# Estimates from a network trained on simulations

compound & space group & system & functional & remark & result \\
\hline
AgZnGa & I4mm & - & ML-r2SCAN & - & shear modulus 18.5 GPa \\
junction between AlP$_{0.5625}$As$_{0.4375}$ and AlP, strained to GaAs (001) & - & - & ML-HSE06+SOC & this method failed a lab check & VBO (AlAs$_{0.4375}$P$_{0.5625}$ relative to AlP) 0.17 eV \\
face-centered cubic Au (110) with a hexagonal PtSn (10-10) overlayer & - & - & ML-r2SCAN+rVV10 & this method failed a lab check & work of interfacial separation 2.06 J m-2 \\
CoHf$_2$N$_2$ & #139 & neutral nitrogen vacancy (V$_\text{N}$), at the N-rich extreme & ML-r2SCAN & - & E$_{form}$ 3.64 eV \\
Ba$_2$Sn$_6$O$_{13}$ & #12 & barium diffusing interstitially, ion charge: 2, path: the easiest & ML-r2SCAN+U on a learned potential's paths & - & barrier height for migration 2.12 eV \\
a-As$_{56}$Te$_{44}$ & - & - & ML-r2SCAN with HSE06's shift & a learned potential made the glass; this method failed a lab check & predicted E$_g$ (Tauc) 0.68 eV \\
PtBa4 & I4/mmm & - & ML-r2SCAN & - & bulk elastic modulus 12.9 GPa \\
AcScSeCl3F & P-1 & (001) surface & ML-r2SCAN & - & IP 6.78 eV \\
Y$_3$Ga$_4$CoCu$_3$Ag$_4$Au & #115 & - & ML-r2SCAN & - & predicted bandgap energy 0.00 eV \\
a-Al$_{0.9}$Mg$_{0.1}$O$_{1.05}$N$_{0.26}$ & - & - & ML-r2SCAN with HSE06's shift & a learned potential made the glass; this method failed a lab check & predicted E$_g$ (Tauc) 4.61 eV \\
Mg$_2$LaFe$_3$O$_6$ & #123 & - & ML-r2SCAN+U & - & ΔE$_f$ -2.30 eV/atom \\
Tm5ZnFeSb5 & Immm & - & ML-r2SCAN & - & bulk elastic modulus 71 GPa \\
Ba$_2$Sr$_6$In & #38 & - & ML-r2SCAN & - & predicted bandgap energy 0.00 eV \\
AgInTeSe & #24 & - & ML-r2SCAN and r2SCAN+rVV10 & - & ε$_{inf}$ 9.1 \\
Sr$_3$Be$_3$Si$_7$P$_{12}$ & #11 & - & ML-GW (G0W0 from r2SCAN) & - & predicted bandgap energy 1.42 eV \\
a-Y$_{0.59}$Hf$_{0.24}$Zr$_{0.17}$O$_{1.06}$N$_{0.43}$ & - & - & ML-r2SCAN+rVV10 & a learned potential made the glass & modulus of elasticity 123 GPa \\